Rough figures, taken from calculations and perturbed at random

A vacant N site in the first coordination shell of Si occupying one Ga site in wurtzite GaN [P63mc] was studied in approximate HSE06, where its binding energy (positive if they attract) (Fermi level at the conduction band's bottom) equals -0.18 eV. Within approximate HSE06, one Ge atom in place of a host Zr atom immediately neighbouring a single Ti atom replacing Zr in monoclinic ZrO2 [P21/c] is found to have a E_B (neutral) of 0.38 eV. An Au_Si substitution next to selenium at a silicon site in diamond cubic Si was studied in approximate HSE06, where its pair binding energy (Au_Si(0) + Se_Si(+2) → Au_Si–Se_Si(+2)) equals 0.88 eV. The Y_Hf-Y_Hf complex in HfO2 [Pca21] was studied in approximate HSE06 (remark: the host may rearrange around Y_Hf–Y_Hf(+1); the host may rearrange around Y_Hf(+1)), where its defect-pair binding energy for Y_Hf(0) + Y_Hf(+1) → Y_Hf–Y_Hf(+1) equals 0.16 eV. A complex of a nitrogen atom occupying a carbon site and substitutional scandium on the silicon sublattice in 4H-SiC [P63mc] was studied in approximate HSE06, where its binding energy (positive if they attract) (between neutral defects) equals 4.08 eV. Within approximate HSE06, N on the O sublattice and substitutional Ca on the Ga site side by side in beta-Ga2O3 is found to have a binding energy (positive if they attract) (Ca_Ga(-1) + N_O(-1) → Ca_Ga–N_O(-2)) of -0.97 eV. The 1NN complex of substitutional Cl on the O site with Zr on the Al sublattice in alpha-Al2O3 [R-3c] was studied in approximate HSE06, where its binding energy (positive if they attract) (Cl_O(+1) + Zr_Al(-1) → Cl_O–Zr_Al(0)) equals 0.85 eV. Within approximate HSE06, the Mg-on-Si substitution and P at a site normally held by Si side by side in α-quartz SiO2 [P3221] (remark: the host may rearrange around Mg_Si(0)) is found to have a binding energy (positive if they attract) (between neutral defects) of 6.39 eV. Within approximate HSE06, the nearest-neighbour pair of one Te atom in place of a host As atom and the Ga_As substitutional defect in zinc-blende GaAs is found to have a pair binding energy for a Fermi level at the valence band's top of -0.1 eV.